Q: What does ML-r²SCAN+rVV10 give for amorphous Ta76La24 oxide (remark: a learned potential made the glass)?
A: The ΔE_f is -3.2 eV atom⁻¹.

Q: What does ML-r²SCAN+rVV10 give for a-HfAlLaOx (Hf:Al:La = 55:34:11) (remark: a learned potential made the glass)?
A: The ΔE_f is -3.6 eV atom⁻¹.

Task: estimate the ML-r²SCAN+rVV10 result for a-HfBOx (Hf:B = 64:36) (remark: a learned potential made the glass).
Answer: ΔE_f -3.3 eV atom⁻¹

Task: estimate the ML-r²SCAN+rVV10 result for a-C:H (45 at.% H, 1.827 g/cc) (remark: a learned potential made the glass).
Answer: ΔE_f 0.1 eV atom⁻¹

Q: What does ML-r²SCAN+rVV10 give for a-AlGeYOx (Al:Ge:Y = 67:22:11) (remark: a learned potential made the glass)?
A: The ΔE_f is -2.9 eV atom⁻¹.

Q: What does ML-r²SCAN+rVV10 give for a-NbInSnOx (Nb:In:Sn = 38:34:28) (remark: a learned potential made the glass)?
A: The ΔE_f is -2.2 eV atom⁻¹.

Q: What does ML-r²SCAN+rVV10 give for a-InSnGaSiOx (In:Sn:Ga:Si = 38:24:23:15) (remark: a learned potential made the glass)?
A: The ΔE_f is -2.0 eV atom⁻¹.

Task: estimate the ML-r²SCAN+rVV10 result for amorphous zirconium scandium oxide (Sc/(Zr+Sc) = 0.15) (remark: a learned potential made the glass).
Answer: ΔE_f -3.7 eV atom⁻¹

Task: estimate the ML-r²SCAN+rVV10 result for a-Si:H (19 at.% H, 1.867 g/cc) (remark: a learned potential made the glass).
Answer: ΔE_f 0.3 eV atom⁻¹

Task: estimate the ML-r²SCAN+rVV10 result for Mo–Cu–C metallic glass (43 at.% Mo, 29 at.% Cu and 28 at.% C, 3.075 g/cc) (remark: a learned potential made the glass).
Answer: ΔE_f 0.5 eV atom⁻¹

Task: estimate the ML-r2SCAN result for a-Sc–N (61 at.% Sc and 39 at.% N) (remark: a learned potential made the glass).
Answer: ΔE_f -1.5 eV atom⁻¹

Task: estimate the ML-r²SCAN+rVV10 result for amorphous Hf86Lu14 oxynitride with 50% N (remark: a learned potential made the glass).
Answer: ΔE_f -2.7 eV atom⁻¹

Q: What does ML-r²SCAN+rVV10 give for a-BaTiZrOx (Ba:Ti:Zr = 43:31:26) (remark: a learned potential made the glass)?
A: The ΔE_f is -3.4 eV atom⁻¹.

Task: estimate the ML-r²SCAN+rVV10 result for amorphous lutetium gallium oxide (Ga/(Lu+Ga) = 0.25) (remark: a learned potential made the glass).
Answer: ΔE_f -3.3 eV atom⁻¹

Q: What does ML-r²SCAN+rVV10 give for a-AlGaWOx (Al:Ga:W = 56:37:7) (remark: a learned potential made the glass)?
A: The ΔE_f is -2.7 eV atom⁻¹.

Task: estimate the ML-r²SCAN+rVV10 result for amorphous Hf77Si23 oxynitride with 46% N (remark: a learned potential made the glass).
Answer: ΔE_f -2.6 eV atom⁻¹

Task: estimate the ML-r²SCAN+rVV10 result for a-SiTiZnOx (Si:Ti:Zn = 59:25:16) (remark: a learned potential made the glass).
Answer: ΔE_f -2.9 eV atom⁻¹

Task: estimate the ML-r²SCAN+rVV10 result for a-HfZrScOx (Hf:Zr:Sc = 42:37:21) (remark: a learned potential made the glass).
Answer: ΔE_f -3.7 eV atom⁻¹

Q: What does ML-r2SCAN give for Nb–Ga metallic glass (55 at.% Nb and 45 at.% Ga) (remark: a learned potential made the glass)?
A: The ΔE_f is -0.2 eV atom⁻¹.

Q: What does ML-r²SCAN+rVV10 give for a-HfAlZrOx (Hf:Al:Zr = 47:41:12) (remark: a learned potential made the glass)?
A: The ΔE_f is -3.5 eV atom⁻¹.

Task: estimate the ML-r²SCAN+rVV10 result for a-Zr–Si–C–H (10 at.% Zr, 44 at.% Si, 41 at.% C and 5 at.% H, 2.698 g/cc) (remark: a learned potential made the glass).
Answer: ΔE_f 0.0 eV atom⁻¹

Q: What does ML-r²SCAN+rVV10 give for a-Si-La-Zr-O-N (cation ratio Si:La:Zr = 55:23:22, N/(N+O) = 0.24) (remark: a learned potential made the glass)?
A: The ΔE_f is -2.8 eV atom⁻¹.

Task: estimate the ML-r²SCAN+rVV10 result for amorphous Hf37B34Bi29 oxynitride with 30% N (remark: a learned potential made the glass).
Answer: ΔE_f -2.2 eV atom⁻¹

Q: What does ML-r²SCAN+rVV10 give for amorphous gallium scandium oxide (Sc/(Ga+Sc) = 0.33) (remark: a learned potential made the glass)?
A: The ΔE_f is -2.6 eV atom⁻¹.

Task: estimate the ML-r²SCAN+rVV10 result for Ga–Nb–Ta–P metallic glass (48 at.% Ga, 31 at.% Nb, 9 at.% Ta and 12 at.% P) (remark: a learned potential made the glass).
Answer: ΔE_f -0.3 eV atom⁻¹

Q: What does ML-r²SCAN+rVV10 give for a-AlZrWOx (Al:Zr:W = 65:22:13) (remark: a learned potential made the glass)?
A: The ΔE_f is -3.1 eV atom⁻¹.

Task: estimate the ML-r²SCAN+rVV10 result for a-Zn–B–C–N (45 at.% Zn, 7 at.% B, 37 at.% C and 11 at.% N, 2.914 g/cc) (remark: a learned potential made the glass).
Answer: ΔE_f 0.2 eV atom⁻¹

Q: What does ML-r²SCAN+rVV10 give for a-Sn–P–Se (23 at.% Sn, 10 at.% P and 67 at.% Se) (remark: a learned potential made the glass)?
A: The ΔE_f is -0.2 eV atom⁻¹.

Q: What does ML-r²SCAN+rVV10 give for a-TaAlSrOx (Ta:Al:Sr = 57:31:12) (remark: a learned potential made the glass)?
A: The ΔE_f is -3.1 eV atom⁻¹.

Q: What does ML-r²SCAN+rVV10 give for amorphous Ge33Zn15Sb15Te37 (remark: a learned potential made the glass)?
A: The ΔE_f is 0.0 eV atom⁻¹.

Q: What does ML-r2SCAN give for Hf–W–Ni metallic glass (43 at.% Hf, 32 at.% W and 25 at.% Ni) (remark: a learned potential made the glass)?
A: The ΔE_f is 0.0 eV atom⁻¹.

Task: estimate the ML-r²SCAN+rVV10 result for amorphous Ge27As26Se20S27 (remark: a learned potential made the glass).
Answer: ΔE_f -0.1 eV atom⁻¹